Surrogate-model predictions

Crystal; Method; Interfacial work of separation [J/m2]
nickel germanide (101) (Pnma)/trinickel boride (001) (Pnma); surrogate r²SCAN+rVV10; 3.71